Estimates from a network trained on simulations (not first-principles results)

| compound | functional | Schottky barrier Φ<sub>n</sub> [eV] |
|---|---|---|
| Rh(111) on Zr-ended CaZrO3(010) (orthorhombic perovskite structure) | ML-r2SCAN+rVV10 with HSE06 band edges | 2.71 |